Os (0001)/MoO2 (100) (tugarinovite type) stack | ML-r2SCAN+rVV10 (remark: this method failed a lab check) | work of separation: 2.11 J/m²
Na (110)/BaWO4 (001) (scheelite type) stack | ML-r2SCAN+rVV10 with HSE06 band edges | electron barrier: 0.76 eV
Lu6BeI12 (space group R-3) | ML-DFT-r2SCAN | static dielectric constant: 9.0
amorphous aluminum hafnium barium lanthanum oxynitride (Al0.51Hf0.2Ba0.18La0.11O1.061N0.299) | ML-r2SCAN with HSE06's shift (remark: a learned potential made the glass; this method failed a lab check) | predicted Tauc gap: 4.16 eV
ordered Cr4GaMo0.5W0.5 (space group P4/nmm) | ML-DFT-r2SCAN | shear modulus: 113 GPa
YTaSn2N4 (space group P213) | ML-DFT-r2SCAN | hole mass: 1.25 m_e
WSi4 (space group R-3m), (01-18) surface | ML-DFT (LDA) | work function: 4.81 eV
Rh2Ta4Ge6Cu5Te (space group P4mm) | ML-DFT-r2SCAN | bulk modulus: 138 GPa
MoSe2 monolayer channel with an a-In0.7La0.3O1.5 dielectric | ML-r2SCAN with hybrid band edges (remark: a learned potential made the glass; this method failed a lab check) | electron barrier: 0.23 eV
TiSi2O6 (space group P43212), Si and Ti on each other's sites, charge: 0 | ML-DFT-r2SCAN | energy to exchange two nearby atoms: 1.28 eV
amorphous W0.59Al0.21Cu0.2 alloy | ML-DFT-r2SCAN (remark: a learned potential made the glass) | density: 14.04 g/cm³
Y4MgGa (space group F-43m), Y and Mg on each other's sites, charge: 0 | ML-DFT-r2SCAN | energy to exchange two nearby atoms: 0.92 eV
WCO2S2 (space group P-3m1), at T = 300 K | ML-r2SCAN+rVV10 | isotopically pure lattice thermal conductivity: 36 W/(m K)
Ag5Ru4Sb (space group P4/mmm) | ML-DFT-r2SCAN | formation energy: 0.16 eV/atom
a-Al0.55Zn0.45Ox | ML-DFT-r2SCAN (remark: a learned potential made the glass) | static dielectric constant: 9.9
stillwellite-type calcium borophosphate | ML-DFT-r2SCAN | electron effective mass: 0.54 m_e